ML-r²SCAN with HSE06 band edges gives a film of HfGe$_2$ on β-Ga$_2$O$_3$(001) (remark: this method failed a lab check) a φ$_{Bn}$ of -0.04 eV.
ML-r²SCAN+rVV10 with HSE06 band edges gives Nd on Sn's site in SnSe2 in P-3m1 (in the growth that favours it most) (remark: further charges may be stable) a midgap formation energy of 1.75 eV.
ML-r2SCAN predicts that La$_2$Na$_2$Ge$_3$O$_{10}$ in I4/mmm has a hole effective mass m$_h$* of 3.11 m₀.
ML-HSE06 gives a Sc self-interstitial (Sc$_\text{i}$) in In$_2$ScN$_3$ in P6$_3$mc (remark: further charges may be stable) an E(+/0) - E$_{VBM}$ of 1.62 eV.
ML-HSE06 predicts that Li4As3V(PO4)4 in Pm has an estimated bandgap of 3.23 eV.
ML-r²SCAN+rVV10 with HSE06 band edges gives the tetragonal NbAs(001)/orthorhombic RuAs$_2$(110) contact, coincidence cell 2 (remark: this method failed a lab check) a φ$_{Bn}$ of 0.13 eV.
ML-r²SCAN+rVV10 gives amorphous Si52Zr37B11 oxynitride with 17% N (remark: a learned potential made the glass) a density of 3.53 g/cc.
ML-r2SCAN predicts that amorphous Si$_{0.61}$Y$_{0.31}$Ti$_{0.08}$O$_{1.1}$N$_{0.5}$ (remark: a learned potential made the glass) has an estimated bandgap energy with band tails included of 2.49 eV.